{"formula": "PbFeF₆", "sg": "Fm3̄m", "xc": "ML-r2SCAN+U", "electron effective mass [m_0]": 1.63}
{"formula": "Hg₆Ge₂Pb₃O₁₁", "sg": "Pma2", "xc": "ML-DFT-r2SCAN", "electron effective mass [m_0]": 0.53}
{"formula": "ZnGa₂P₂S", "sg": "Pmn2₁", "case": "carriers: both", "xc": "ML-HSE06 with spin-orbit coupling where it matters, over all directions", "electron effective mass [m_0]": 0.34}
{"formula": "CdCuCr₂O₈", "sg": "C2/m", "xc": "ML-DFT-r2SCAN", "electron effective mass [m_0]": 8.1}